Learned estimates of DFT results.

Compound & Symmetry & Case & Method & Remark & Result \\
\hline
Ca2AlGaGeTe7 & P21/c & - & ML-r2SCAN+rVV10 & - & bulk modulus 26 GPa \\
amorphous Si64Y36 oxynitride with 28% N & - & - & ML-r2SCAN+rVV10 & a learned potential made the glass & density 3.7 g/cm³ \\
InMoSe₂S₂ & Immm, #71 & - & ML-r2SCAN and r2SCAN+rVV10 & - & electronic permittivity 11 \\
Pa3Tc2RhSn3 & C2/m & - & ML-r²SCAN & - & plasma frequency 1.9 eV \\
Tl6Zn8Hg6Te4S13 & P21/c & - & ML-r2SCAN+rVV10 & without LO-TO splitting & highest zone-center phonon frequency 328 cm⁻¹ \\
SrCuMn₂O₅ & P2₁/m, #11 & - & ML-r2SCAN+U & - & mean electron effective mass 2.5 electron masses \\
SnGaZn(013) slab & Pnma, #62 & - & ML-r²SCAN & - & work function 4.2 eV \\
a-Al–B–O (22.4 at.% Al, 17.6 at.% B and 60 at.% O) & - & - & ML-r2SCAN+rVV10 & a learned potential made the glass & density 2.6 g/cm³ \\
Mg₂TeS & C2/m, #12 & - & ML-r2SCAN+rVV10 & - & mean electron effective mass 0.3 electron masses \\
Sr₆Zn₂Al & F4̄3m, #216 & - & ML-r²SCAN & - & bulk modulus 20 GPa \\
FeReZr₂(111) slab & P4mm, #99 & - & ML-r²SCAN & - & surface energy 2.2 J/m² \\
ML GeS/Au(110) & - & - & ML-r2SCAN+rVV10 & - & unrelaxed work of separation 1.1 J/m² \\
Cs2Mg4Zn2Te7 & I-4m2 & - & ML-r²SCAN & - & estimated band gap 2.2 eV \\
W(110) on MoO3(100) (molybdite structure) & - & - & ML-r2SCAN+rVV10 with HSE06 band edges & - & electron barrier 0.3 eV \\
Ti₂AlN(0001) [P6₃/mmc] grown on Hf₂Ge(101) [I4/mcm] & - & - & ML-r2SCAN+rVV10 & this method failed a lab check & work of separation 3.9 J/m² \\
SrLaInGeO₆(111) slab & Ibca, #73 & - & ML-r²SCAN & - & ionization potential 5.7 eV \\
CrTa2S6 & P-31m & - & ML-r²SCAN & - & estimated band gap 0.0 eV \\
PbF₄ (2L) & - & - & ML-r2SCAN+rVV10 & this method failed a lab check & work of separation 0.44 J/m² \\
RaNbO₃(112̄0) slab & P6₃/mmc, #194 & - & ML-r²SCAN & - & surface energy 1.0 J/m² \\
α-Ga₂O₃(0001)/Nb₃Sb interface & - & - & ML-r²SCAN & - & interface energy -0.8 J/m² \\
C₁₃H₁₉NO₂ & P1̄, #2 & - & ML-r2SCAN, with HSE06's ε∞ & - & static dielectric constant 3.7 \\
Nd₂MoO₆ & C2/c, #15 & - & ML-r²SCAN & - & electronic permittivity by r2SCAN 4.4 \\
ZnO(0001)/Tb interface & - & - & ML-r2SCAN with HSE06 band edges & this method failed a lab check; 4f levels left out & electron barrier 0.1 eV \\
OsIr₃Al₅(100) slab & Cmmm, #65 & - & ML-r2SCAN+rVV10 & - & surface energy 2.4 J/m² \\
NaLa₂S₃(0001) slab & P3̄m1, #164 & - & ML-r²SCAN & - & surface energy 0.5 J/m² \\
La₆Ti₂AlInTe₁₄ & P6₃, #173 & - & ML-HSE06 with spin-orbit coupling & - & estimated band gap 0.9 eV \\
K₂Zn₆O₇ & Pnnm, #58 & - & ML-r²SCAN & - & hole mass 2.3 m_e \\
CdHCl3 & P21 & (10-2) surface & ML-r2SCAN+rVV10 & - & surface energy 0.2 J/m² \\
Zn₂Si₂AsP₃ & C2, #5 & Al substituting for Zn (AlZn) & ML-HSE & further charges may be stable & transition level above valence band (+1/0) 1.9 eV \\
ReMn₅Mo₄ & P4/mmm, #123 & - & ML-r²SCAN & - & formation energy 0.1 eV per atom \\
a-SeS (atomic ratio Se:S = 77:23) & - & - & ML-r2SCAN+D3 & a learned potential made the glass & formation energy 0.1 eV/atom \\
a-Si–Ta–O (18.7 at.% Si, 12.5 at.% Ta and 68.8 at.% O) & - & - & ML-r²SCAN & a learned potential made the glass & estimated gap with tail states 4.1 eV \\